Neural-network predictions (not calculations)

Calculations on CaCo(AsO4)(OH) in P212121 with ML-r²SCAN+U shifted to the HSE06 gap yield a predicted onset above band gap of 0.726 eV.

Calculations on Nb2Rb3Se11 in P21/c, no. 14 with ML-r²SCAN+rVV10 shifted to the HSE06 gap yield a predicted onset above band gap of 0.083 eV.

With ML-r²SCAN+rVV10 shifted to the HSE06 gap, we obtain for C30H30MgCl6P6O2 in P-1 a predicted onset above band gap of 0.083 eV.

Calculations on Br5NaTc in C2/c, no. 15 with ML-r²SCAN+rVV10 shifted to the HSE06 gap yield a predicted onset above band gap of 0.127 eV.

With ML-r²SCAN+rVV10 shifted to the HSE06 gap, we obtain for CaCuSbTe3 in P21/m, no. 11 a predicted onset above band gap of 0.431 eV.

With ML-r²SCAN shifted to the HSE06 gap, we obtain for FeLiN3Np in P3, no. 143 a predicted onset above band gap of 0.137 eV.

With ML-r²SCAN shifted to the HSE06 gap, we obtain for CdCu2O3SeSn in Cm, no. 8 a predicted onset above band gap of 0.050 eV.

Calculations on BiCrTaO6 in Cmm2 with ML-r²SCAN+U shifted to the HSE06 gap yield a predicted onset above band gap of 0.550 eV.

Calculations on Cr3OF8 in C2 with ML-r²SCAN+U shifted to the HSE06 gap yield a predicted onset above band gap of 0.041 eV.

Calculations on Mg7NiO8 in P4/mmm, no. 123 with ML-r²SCAN+U shifted to the HSE06 gap yield a predicted onset above band gap of 0.211 eV.

Calculations on HfMo6S8 in R-3, no. 148 with ML-r²SCAN shifted to the HSE06 gap yield a predicted onset above band gap of 0.211 eV.

With ML-r²SCAN+U shifted to the HSE06 gap, we obtain for cubic perovskite rubidium tantalate a predicted onset above band gap of 0.671 eV.

Calculations on ScAlSnCO7 in P-1 with ML-r²SCAN shifted to the HSE06 gap yield a predicted onset above band gap of 0.271 eV.

Calculations on Ba4Bi4Se3O13 in R-3c with ML-r²SCAN shifted to the HSE06 gap + SOC yield a predicted onset above band gap of 0.095 eV.

With ML-r²SCAN+rVV10 shifted to the HSE06 gap, we obtain for Cl10K2NpSc2Te2 in Immm, no. 71 a predicted onset above band gap of 0.149 eV.

With ML-r²SCAN shifted to the HSE06 gap, we obtain for CdF6KSc in P-31c, no. 163 a predicted onset above band gap of 0.465 eV.

With ML-r²SCAN+rVV10 shifted to the HSE06 gap, we obtain for AcBr6CsNa2 in R3, no. 146 a predicted onset above band gap of 0.090 eV.

With ML-r²SCAN+U+rVV10 shifted to the HSE06 gap, we obtain for Br8Cs3Li3Mn in R-3m, no. 166 a predicted onset above band gap of 0.573 eV.

Calculations on Bi2IrO7Sb in Pm, no. 6 with ML-r²SCAN shifted to the HSE06 gap yield a predicted onset above band gap of 0.431 eV.

Calculations on KNaLi4Ta2O8 in Cm with ML-r²SCAN+rVV10 shifted to the HSE06 gap yield a predicted onset above band gap of 0.277 eV.

Calculations on Ba5S3Sr10Te12 in I4/mmm, no. 139 with ML-r²SCAN+rVV10 shifted to the HSE06 gap yield a predicted onset above band gap of 0.654 eV.

With ML-r²SCAN+rVV10 shifted to the HSE06 gap, we obtain for C12H13CuVO3 in P-1 a predicted onset above band gap of 0.071 eV.

Calculations on CH7ClCoN2O6 in Pnma, no. 62 with ML-r²SCAN+rVV10 shifted to the HSE06 gap yield a predicted onset above band gap of 0.179 eV.

Calculations on LiTi4O8 in P-1 with ML-r²SCAN+U shifted to the HSE06 gap yield a predicted onset above band gap of 0.078 eV.